Machine-learning estimates for materials that may not exist (not first-principles results):

ML-r2SCAN+rVV10 gives CsTeS$_3$ in P2$_1$/c a mean lattice thermal conductivity with one isotope of each element at 300 K by the Boltzmann equation in r2SCAN of 0.54 W/(m K). ML-r2SCAN meta-GGA gives BaSrIn$_2$Se$_5$ in I4/mcm (temperature: 300) a mean lattice thermal conductivity with one isotope of each element at 300 K by the Boltzmann equation in r2SCAN of 0.64 W/(m K). ML-r2SCAN+rVV10 predicts that AgAl$_5$S$_8$ in P$\bar{4}$2m (at 300 K) has an isotopically pure lattice thermal conductivity of 3.7 W/(m K). ML-r2SCAN meta-GGA predicts that GeH$_9$C$_3$O$_2$F$_3$ in P$\bar{1}$ (at 300 K) has an isotopically pure lattice thermal conductivity of 1.38 W/(m K). ML-r2SCAN meta-GGA predicts that Be$_4$SiN$_4$ in P6$_3$mc (temperature: 300) has a mean lattice thermal conductivity with one isotope of each element at 300 K by the Boltzmann equation in r2SCAN of 52 W/(m K). ML-r2SCAN meta-GGA predicts that Sr$_3$NiPtO$_6$ in C2/c (at 300 K) has an isotopically pure lattice thermal conductivity of 3.5 W/(m K). ML-r2SCAN+rVV10 gives LiGaSnSe4 in I-4 a mean lattice thermal conductivity with one isotope of each element at 300 K by the Boltzmann equation in r2SCAN of 4.4 W/(m K). ML-r2SCAN meta-GGA predicts that C$_9$H$_3$Cl$_3$N$_4$O$_5$ in P2$_1$ (at 300 K) has an isotopically pure lattice thermal conductivity of 1.30 W/(m K). ML-r2SCAN+rVV10 predicts that RbSnTe$_3$ in P$\bar{1}$ (temperature: 300) has a mean lattice thermal conductivity with one isotope of each element at 300 K by the Boltzmann equation in r2SCAN of 0.39 W/(m K). ML-r2SCAN+rVV10 predicts that Ba$_2$Mg$_2$InAgTe$_8$ in C2 (at 300 K) has an isotopically pure lattice thermal conductivity of 0.42 W/(m K). ML-r2SCAN meta-GGA gives SrAgCuSe$_2$ in C2/m a mean lattice thermal conductivity with one isotope of each element at 300 K by the Boltzmann equation in r2SCAN of 0.67 W/(m K). ML-r2SCAN+rVV10 predicts that arsenopyrite-type FeSbS has a mean lattice thermal conductivity with one isotope of each element at 300 K by the Boltzmann equation in r2SCAN of 20.1 W/(m K). ML-r2SCAN+rVV10 predicts that ZnBe4Se5 in P21 (at 300 K) has an isotopically pure lattice thermal conductivity of 26.7 W/(m K). ML-r2SCAN+rVV10 gives Ca2Y2S5 in P-3m1 (at 300 K) an isotopically pure lattice thermal conductivity of 7.0 W/(m K). ML-r2SCAN+rVV10 gives Be2SiS4 in Pmn21 a mean lattice thermal conductivity with one isotope of each element at 300 K by the Boltzmann equation in r2SCAN of 28.8 W/(m K). ML-r2SCAN+rVV10 gives Mg$_2$ScCu$_5$Sn$_2$S$_{10}$ in P$\bar{4}$ (at 300 K) an isotopically pure lattice thermal conductivity of 3.6 W/(m K). ML-r2SCAN+rVV10 gives CdZn$_2$Se$_3$ in Cc a mean lattice thermal conductivity with one isotope of each element at 300 K by the Boltzmann equation in r2SCAN of 6.1 W/(m K). ML-r2SCAN meta-GGA gives TiGe$_7$O$_{16}$ in R32 a mean lattice thermal conductivity with one isotope of each element at 300 K by the Boltzmann equation in r2SCAN of 7.0 W/(m K). ML-r2SCAN meta-GGA predicts that Y$_2$MoO$_5$(O$_2$) in P321 (at 300 K) has an isotopically pure lattice thermal conductivity of 1.49 W/(m K). ML-r2SCAN meta-GGA gives KFe$_2$Se$_3$ in Cmcm (at 300 K) an isotopically pure lattice thermal conductivity of 0.69 W/(m K). ML-r2SCAN meta-GGA gives CsRbSn$_2$P$_2$ in P2$_1$/m a mean lattice thermal conductivity with one isotope of each element at 300 K by the Boltzmann equation in r2SCAN of 0.77 W/(m K). ML-r2SCAN+U predicts that ZrTi$_2$O$_5$ in P2$_1$/c (at 300 K) has an isotopically pure lattice thermal conductivity of 7.3 W/(m K). ML-r2SCAN meta-GGA predicts that CaMg$_2$CuAg$_8$S$_8$ in P$\bar{1}$ has a mean lattice thermal conductivity with one isotope of each element at 300 K by the Boltzmann equation in r2SCAN of 0.50 W/(m K). ML-r2SCAN meta-GGA gives KIO$_3$ in Pnma (at 300 K) an isotopically pure lattice thermal conductivity of 1.09 W/(m K).